ML-r2SCAN+rVV10 predicts that Hf3VAg4SnTe13 (R-3m) has a phonon contribution to the Helmholtz free energy (T = 50 K) of 17.7 meV per atom.

ML-r2SCAN+rVV10 gives Ca<sub>2</sub>Pt (R-3m) an ε″(633 nm) of 12.1.

ML-r2SCAN gives Zr<sub>3</sub>Pt<sub>2</sub>Ge<sub>9</sub> (Immm) an elastic stiffness constant C<sub>11</sub> of 194 GPa.

ML-r2SCAN gives Sr<sub>4</sub>Zn<sub>8</sub>AgRh<sub>2</sub>Au (P3) an interband contribution to ε<sub>2</sub> at 0.75 eV of 50.4.

ML-r2SCAN gives Ba<sub>12</sub>Ga<sub>6</sub>Ag<sub>9</sub>SnRh<sub>4</sub> (P-3m1) an atomic volume of 30.1 A^3/atom.

ML-r2SCAN gives NiPd<sub>3</sub>Au<sub>2</sub> (Cmmm) an absorption cross section per unit volume of a small sphere in water from 700 to 1350 nm of 3.83 μm²/μm³.

ML-r2SCAN+U gives Cs<sub>2</sub>TlMoF<sub>6</sub> (Fm-3m) (at T = 300 K) a median free path ℓ of the phonons that carry heat of 2.01 nm.

ML-r2SCAN+U gives Si<sub>4</sub>Hg<sub>4</sub>Te<sub>3</sub>WO<sub>24</sub> (P4<sub>2</sub>nm) an elastic stiffness constant C<sub>12</sub> of 107 GPa.

ML-r2SCAN+rVV10 predicts that Cs<sub>2</sub>SrPbBr<sub>6</sub> (Fm-3m) has an energy of the next conduction band above the lowest one of 0.29 eV.

ML-r2SCAN predicts that Ca<sub>3</sub>Pd<sub>2</sub>Cu<sub>4</sub> (C2/m) has an interband contribution to ε<sub>2</sub> at 1.25 eV of 13.7.

ML-r2SCAN gives Tb2OTe2 (P21/c) (at 300 K) a median relaxation time of heat-carrying phonons of 14.7 ps.

ML-r2SCAN gives Ni8Al2As (P-1) an ε″(633 nm) of 17.1.

ML-r2SCAN gives Zr4AlPd (P4/mcc) a D(E<sub>F</sub>) of 1.05 per eV per atom.

ML-HSE06 gives F on O's site in Zr3In2Ga2O12 (P1) (remark: further charges may be stable) a (+/0) level's depth below the conduction band minimum of 0.12 eV.

ML-r2SCAN+rVV10 gives Fm-3m Pt(100) on R-3m NaLuS2(0001) an interface dipole Δ of 3.29 eV.

ML-r2SCAN predicts that ScFeZn<sub>6</sub> (P4/mmm) has an interband contribution to ε<sub>2</sub> at 1.25 eV of 33.8.